* Th4NbRe4Si3C2 (P1): ML-r2SCAN meta-GGA formation energy -0.56 eV/atom
* potassium hexafluoroplatinate(V) (No. 2): ML-r2SCAN meta-GGA formation energy -1.93 eV/atom
* AlCS3 (P-421m): ML-optB86b-vdW formation energy -0.39 eV/atom
* CaPdNi5 (No. 123): ML-r2SCAN meta-GGA formation energy 0.08 eV/atom
* Sc4Ni3Pd (No. 123): ML-r2SCAN meta-GGA formation energy -0.57 eV/atom
* ScNO4 (No. 141): ML-HSE06 hybrid DFT formation energy -1.68 eV/atom
* K3LiGaAsCl10 (No. 164): ML-r²SCAN+rVV10 formation energy -1.69 eV/atom
* La7Ag2AsO4 (No. 147): ML-r2SCAN meta-GGA formation energy -2.06 eV/atom
* K2Sn2O3 (No. 166): ML-r²SCAN+rVV10 formation energy -1.62 eV/atom
* PtCu5Ag2 (No. 139): ML-r2SCAN meta-GGA formation energy -0.02 eV/atom
* Ba2NiHgS2 (P213): ML-DFT (PBEsol) formation energy -1.18 eV/atom
* Zr5In4 (P63/mcm): ML-r2SCAN meta-GGA formation energy -0.35 eV/atom
* YAl2In4 (P63/mcm): ML-r2SCAN meta-GGA formation energy -0.16 eV/atom
* LaTi4Pd2 (No. 164): ML-r2SCAN meta-GGA formation energy -0.29 eV/atom
* NiAuTe (Cc): ML-r²SCAN+rVV10 formation energy -0.05 eV/atom
* La2ScHfP4 (P4/mmm): ML-r²SCAN+rVV10 formation energy -1.62 eV/atom
* SrAgCrF6 (No. 174): ML-r2SCAN meta-GGA formation energy -3.06 eV/atom
* Gd5Al4Pd2Ru2O20 (P-1): ML-r2SCAN meta-GGA formation energy -2.72 eV/atom
* Bi2TeSe2 (R-3m): ML-r²SCAN+rVV10 formation energy -0.37 eV/atom
* LiLu2AgMg8S12 (No. 10): ML-r2SCAN meta-GGA formation energy -1.71 eV/atom
* Rb2AuGe (No. 120): ML-r2SCAN meta-GGA formation energy -0.25 eV/atom
* RhCu3Sb2 (No. 12): ML-r2SCAN meta-GGA formation energy -0.10 eV/atom
* SrLaAl4Sn4Pd22 (No. 164): ML-r2SCAN meta-GGA formation energy -0.67 eV/atom
* SrAlGeH (No. 156): ML-r²SCAN+rVV10 formation energy -0.62 eV/atom